Neural-network predictions for real and hypothetical materials (not calculations).

triclinic C20H13ClO3 [P-1] by ML-r2SCAN+rVV10 => hole mass 8.8 m_e
Ag0.11Sn0.11Se0.78 glass by ML-r2SCAN+rVV10 (remark: a learned potential made the glass) => density 5.15 g/cm³
monoclinic Hf2TiS6 [C2/m], substitutional F on the S site by ML-HSE06 (remark: further charges may be stable) => transition level above valence band (+1/0) 1.01 eV
Mo(110)/1L-Sb2Te3 junction by ML-r2SCAN+rVV10 => unrelaxed work of separation 2.92 J/m²
Al3Sc(111) on SnO2(101) (rutile structure) by ML-r2SCAN+rVV10 with HSE06 band edges => electron barrier -0.39 eV
triclinic EuSi2S2N2 [P1] by ML-HSE06 => estimated band gap 2.82 eV
film of Au2Pb on AlSb(110) by ML-r2SCAN => interface energy 0.25 J/m²
ScS(100)/SrMg2As2(0001) stack by ML-r2SCAN+rVV10 with HSE06 band edges (remark: this method failed a lab check) => electron barrier 0.45 eV
PrNi2N2 [P4/nmm], (112) surface by ML-RPBE => adsorption energy of CO by RPBE -1.58 eV
rhombohedral CdGaSbS(01-12) slab [R3m] by ML-r2SCAN+rVV10 => ionization energy 5.12 eV
stack with a mixed oxide of europium (75%) and phosphorus (25%) between amorphous SiO2 and amorphous HfO2 by ML-r2SCAN (remark: a learned potential made the glass; this method failed a lab check; the HfO2 is largely crystalline) => threshold shift -0.417 V
Ge0.18Si0.13Te0.23S0.46 glass by ML-r2SCAN+rVV10 (remark: a learned potential made the glass) => formation energy -0.31 eV/atom
HfB2(0001)/Sr3Sn2O7(100) stack by ML-r2SCAN+rVV10 with HSE06 band edges (remark: this method failed a lab check) => electron barrier -0.17 eV
Sb0.24Te0.23Se0.15S0.38 glass by ML-r2SCAN+rVV10 (remark: a learned potential made the glass) => Young's modulus 19.4 GPa
amorphous Si40Ta23Y19Au18 oxide by ML-r2SCAN (remark: a learned potential made the glass) => formation energy -2.83 eV/atom
SmAuCa2 [P4/nmm] by ML-PBEsol (remark: 4f levels left out) => estimated band gap 0.00 eV